- amorphous La$_{0.7}$B$_{0.3}$O$_{1.29}$N$_{0.14}$ deposited on GaN: ML-r2SCAN with hybrid band edges (remark: a learned potential made the glass; this method failed a lab check) conduction band offset (La$_{0.7}$B$_{0.3}$O$_{1.29}$N$_{0.14}$ minus GaN) 1.91 eV
- amorphous Zr$_{0.8}$Mg$_{0.2}$O$_{1.8}$ deposited on 1L MoTe$_2$: ML-r2SCAN with hybrid band edges (remark: a learned potential made the glass; this method failed a lab check) conduction band offset (Zr$_{0.8}$Mg$_{0.2}$O$_{1.8}$ minus MoTe$_2$) 1.75 eV
- amorphous Si0.7Ti0.3O2 on SiGe3: ML-r2SCAN with hybrid band edges (remark: a learned potential made the glass; this method failed a lab check) conduction band offset (Si$_{0.7}$Ti$_{0.3}$O$_2$ minus SiGe$_3$) 2.05 eV
- amorphous Zr$_{0.6}$Al$_{0.4}$O$_{1.1}$N$_{0.47}$ deposited on SiGe: ML-r2SCAN with hybrid band edges (remark: a learned potential made the glass; this method failed a lab check) conduction band offset (Zr$_{0.6}$Al$_{0.4}$O$_{1.1}$N$_{0.47}$ minus SiGe) 1.20 eV
- amorphous Ta0.6Al0.4O2.1 on GaP: ML-r2SCAN with hybrid band edges (remark: a learned potential made the glass; this method failed a lab check) conduction band offset (Ta$_{0.6}$Al$_{0.4}$O$_{2.1}$ minus GaP) 1.07 eV
- amorphous Hf$_{0.8}$Zr$_{0.2}$O$_2$ deposited on GaN: ML-r2SCAN with hybrid band edges (remark: a learned potential made the glass; this method failed a lab check) conduction band offset (Hf$_{0.8}$Zr$_{0.2}$O$_2$ minus GaN) 1.74 eV
- amorphous Ta$_{0.9}$Sc$_{0.1}$O$_{2.4}$ deposited on Ga$_2$AsP: ML-r2SCAN with hybrid band edges (remark: a learned potential made the glass; this method failed a lab check) conduction band offset (Ta$_{0.9}$Sc$_{0.1}$O$_{2.4}$ minus Ga$_2$AsP) 0.82 eV
- amorphous Ti$_{0.9}$Be$_{0.1}$O$_{1.9}$ deposited on 4H-SiC: ML-r2SCAN with hybrid band edges (remark: a learned potential made the glass; this method failed a lab check) conduction band offset (Ti$_{0.9}$Be$_{0.1}$O$_{1.9}$ minus 4H-SiC) -0.40 eV
- amorphous Sc$_{0.6}$Si$_{0.4}$S$_{1.7}$ deposited on 4H-SiC: ML-r2SCAN with hybrid band edges (remark: a learned potential made the glass; this method failed a lab check) conduction band offset (Sc$_{0.6}$Si$_{0.4}$S$_{1.7}$ minus 4H-SiC) 0.81 eV
- amorphous Al2O3 on Si3Ge: ML-r2SCAN with hybrid band edges (remark: a learned potential made the glass; this method failed a lab check) conduction band offset (Al$_2$O$_3$ minus Si$_3$Ge) 1.88 eV
- amorphous Ta0.6Si0.4O2.3 on monolayer MoSe2: ML-r2SCAN with hybrid band edges (remark: a learned potential made the glass; this method failed a lab check) conduction band offset (Ta$_{0.6}$Si$_{0.4}$O$_{2.3}$ minus MoSe$_2$) 0.84 eV
- amorphous Zr$_{0.7}$Be$_{0.3}$O$_{1.7}$ deposited on 1L WSe$_2$: ML-r2SCAN with hybrid band edges (remark: a learned potential made the glass; this method failed a lab check) conduction band offset (Zr$_{0.7}$Be$_{0.3}$O$_{1.7}$ minus WSe$_2$) 1.38 eV
- amorphous GeO$_2$ deposited on 1L MoS$_2$: ML-r2SCAN with hybrid band edges (remark: a learned potential made the glass; this method failed a lab check) conduction band offset (GeO$_2$ minus MoS$_2$) 0.81 eV
- amorphous La0.7Mg0.3O1.35 on GaN: ML-r2SCAN with hybrid band edges (remark: a learned potential made the glass; this method failed a lab check) conduction band offset (La$_{0.7}$Mg$_{0.3}$O$_{1.35}$ minus GaN) 1.63 eV
- amorphous SiO$_{1.45}$N$_{0.36}$ deposited on InGaAs$_2$: ML-r2SCAN with hybrid band edges (remark: a learned potential made the glass; this method failed a lab check) conduction band offset (Si$_1$O$_{1.45}$N$_{0.36}$ minus InGaAs$_2$) 4.27 eV
- amorphous Sm0.6Ta0.4O1.9 on monolayer WSe2: ML-r2SCAN with hybrid band edges (remark: a learned potential made the glass; this method failed a lab check; 4f levels left out) conduction band offset (Sm$_{0.6}$Ta$_{0.4}$O$_{1.9}$ minus WSe$_2$) 1.92 eV
- amorphous La$_{0.8}$B$_{0.2}$O$_{1.5}$ deposited on SiGe$_3$: ML-r2SCAN with hybrid band edges (remark: a learned potential made the glass; this method failed a lab check) conduction band offset (La$_{0.8}$B$_{0.2}$O$_{1.5}$ minus SiGe$_3$) 2.72 eV
- amorphous Si$_{0.6}$Sr$_{0.4}$O$_{1.6}$ deposited on GaN: ML-r2SCAN with hybrid band edges (remark: a learned potential made the glass; this method failed a lab check) conduction band offset (Si$_{0.6}$Sr$_{0.4}$O$_{1.6}$ minus GaN) 2.87 eV
- amorphous B$_2$Ti$_2$O$_7$ deposited on In$_2$AsP: ML-r2SCAN with hybrid band edges (remark: a learned potential made the glass; this method failed a lab check) conduction band offset (B$_2$Ti$_2$O$_7$ minus In$_2$AsP) 2.15 eV
- amorphous Ta$_{0.6}$Si$_{0.4}$O$_{2.3}$ deposited on InAs: ML-r2SCAN with hybrid band edges (remark: a learned potential made the glass; this method failed a lab check) conduction band offset (Ta$_{0.6}$Si$_{0.4}$O$_{2.3}$ minus InAs) 2.98 eV
- amorphous Hf$_{0.9}$Nd$_{0.1}$O$_{1.19}$N$_{0.51}$ deposited on 4H-SiC: ML-r2SCAN with hybrid band edges (remark: a learned potential made the glass; this method failed a lab check; 4f levels left out) conduction band offset (Hf$_{0.9}$Nd$_{0.1}$O$_{1.19}$N$_{0.51}$ minus 4H-SiC) 0.14 eV
- amorphous Sc$_{0.8}$Si$_{0.2}$O$_{1.6}$ deposited on 4H-SiC: ML-r2SCAN with hybrid band edges (remark: a learned potential made the glass; this method failed a lab check) conduction band offset (Sc$_{0.8}$Si$_{0.2}$O$_{1.6}$ minus 4H-SiC) 1.13 eV
- amorphous Be0.7Si0.3O1.3 on 4H-SiC: ML-r2SCAN with hybrid band edges (remark: a learned potential made the glass; this method failed a lab check) conduction band offset (Be$_{0.7}$Si$_{0.3}$O$_{1.3}$ minus 4H-SiC) 2.29 eV
- amorphous Y0.6Ba0.4O1.3 on GaN: ML-r2SCAN with hybrid band edges (remark: a learned potential made the glass; this method failed a lab check) conduction band offset (Y$_{0.6}$Ba$_{0.4}$O$_{1.3}$ minus GaN) 1.32 eV